# Surrogate-model predictions for possibly hypothetical materials (not calculations)

| compound | symmetry | theory | surface energy γ [J m⁻²] |
|---|---|---|---|
| (001)-oriented La3SiN3 surface | #129 | ML-r2SCAN | 0.79 |